A fitted model's guesses for real and hypothetical materials:

We ran ML-r2SCAN with HSE06 band edges on the Zr5Si3/SiGe(100) contact (remark: this method failed a lab check) and found that its φ_Bn is 0.50 eV.

We ran ML-r2SCAN+rVV10 on a TaC(100) contact to single-layer SnS and found that its work of adhesion W_adh for rigid separation is 0.83 J/m².

When monoclinic Sc12Ga15Sb5O48 [Cc] is calculated with ML-DFT (r2SCAN), the electronic contribution to the dielectric constant is 4.35.

When Ca2Zn2In [P6322] is calculated with ML-DFT (r2SCAN), the rigidity modulus is 25.7 GPa.

We ran ML-r2SCAN+rVV10 on monoclinic RhBrI2 [C2/m] and found that its E_form is -0.40 eV per atom.

We ran ML-DFT (r2SCAN) on tetragonal CsBa2Ga2F11 [I4/mmm] and found that its rigidity modulus is 20.5 GPa.

We ran ML-DD-RSH-CAM on Al on P's site in Sr3Al2P4 [C2/c] (remark: further charges may be stable) and found that its ε(0/-1) − E_v is 1.15 eV.

When hexagonal Gd2NiAuO4 [P-6m2] (300 K) is calculated with ML-DFT (r2SCAN), the isotopically pure lattice thermal conductivity is 9.2 W m-1 K-1.

When a-As26Bi5Se69 is calculated with ML-DFT (r2SCAN) (remark: a learned potential made the glass), the ε_s is 11.8.

When Fe2Hg2P2Se5O5 [Pnma] is calculated with ML-r2SCAN+U, the rigidity modulus is 12.9 GPa.

When Al in Pt at 400 K is calculated with ML-DFT (r2SCAN), the GB segregation free energy is -0.05 eV.

We ran an ML model of a dielectric-dependent hybrid + spin-orbit coupling on BaHfxGe1−xO3 (x = 0.25)/BaZrxSn1−xO3 (x = 0.25), (001) orientation, at the in-plane lattice constant of KTa0.5Sb0.5O3 (remark: this method failed a lab check) and found that its valence-band offset (BaHf0.25Ge0.75O3 minus BaZr0.25Sn0.75O3) is 0.51 eV.

We ran ML-DFT (r2SCAN) on the orthorhombic LaMg4Ir (001) surface [Pmma] and found that its surface energy per unit area is 0.80 J/m².

We ran ML-DFT (r2SCAN) on orthorhombic U2Co3Al9 [Cmcm] and found that its rigidity modulus is 88 GPa.

We ran ML-hybrid DFT (HSE06) on a sodium-for-barium substitution (Na_Ba) in orthorhombic Ba2Sn [Pnma] (remark: further charges may be stable) and found that its ε(0/-1) − E_v is 0.00 eV.

We ran ML-DFT (r2SCAN) on a (001) slab of tetragonal copper magnesium tin selenide (Cu2MgSnSe4) [I-42m] (from the bulk band edges) and found that its IP is 4.97 eV.

When a GaAs(100) (F-43m)/CaMg2Bi2(0001) (P-3m1) junction is calculated with ML-r2SCAN+rVV10 (remark: this method failed a lab check), the work of separation is 0.97 J/m².

We ran ML-DFT (r2SCAN) on P2Pt3Ga [Fmmm] and found that its E_form is -0.44 eV per atom.

We ran ML-DFT (r2SCAN) on the WRh3/Ge(100) contact and found that its interface energy is 0.30 J/m².

We ran ML-HSEsol on orthorhombic MgHgO2 [Pmn2_1] and found that its total (electronic + ionic) dielectric constant is 9.3.

When SiO1.22N0.52 deposited on single-layer WSe2 is calculated with ML-r2SCAN with hybrid band edges (remark: a learned potential made the glass; this method failed a lab check), the electron barrier height is 1.93 eV.

We ran ML-r2SCAN with HSE06 band edges on a silicon-for-boron substitution (Si_B) in orthorhombic cesium fluoroborate (CsBF4) [Pnma] (remark: further charges may be stable) and found that its ε(+1/0) − E_v is 7.04 eV.

We ran ML-DFT (r2SCAN) on C/Ti site exchange in rhombohedral Ti6GaC [R-3] (charge: 0) and found that its antisite pair formation energy (nearby sites) is 5.80 eV.

When the tetragonal AgAlGeS4 (100) surface [I-4] is calculated with ML-r2SCAN+rVV10, the IP is 6.42 eV.